Estimates, from a fitted model

Columns: ML-estimated bandgap [electron volts]; ML-estimated room-temperature thermal conductivity [W/(cm K)]; ML-estimated Hill shear modulus [GPa]
Ni0.75Co0.25I2O6 3.28, 0.0180, 22
RbAs3S5 2.21, 0.0107, 10
Rb2ZrBr6 3.41, 0.0058, 7.2
BaRb2GeSe4 2.72, 0.0077, 11
DyOF 6.78, 0.051, 72
Ca2SiTe4 1.42, 0.0103, 14
TiMnN4 1.45, 0.101, 77
LaBrSe 2.88, 0.0101, 21
CsCd4In4.94Al0.06Se12 1.77, 0.0095, 14
Ba3Sr0.97Ca0.03IrO6 0.81, 0.0157, 42
As0.8Sb0.2F5 6.70, 0.0157, 6.6
Ca2.76Ba0.24LaScS6 2.67, 0.0126, 34
ZnW3O10 3.60, 0.0221, 43
PbScCuS3 1.40, 0.0106, 32
ZrTe1.03S0.97 0.67, 0.0338, 22
Cs2GaKBr6 3.79, 0.00428, 6.3
Eu0.95Ca0.05CrO3 1.85, 0.055, 90
CoFe0.9Y0.1Bi2O6 2.13, 0.0222, 39
SnGeS2.1O0.9 2.46, 0.0182, 17
BaNiMnS4 0.79, 0.0124, 21
SrAg2Te2 1.57, 0.0062, 15
Pb0.98Ge0.02Se 0.23, 0.0157, 26
In4Hg10Ge3Se22 1.24, 0.0064, 16
Si2Ni3Se3O16 4.05, 0.0456, 49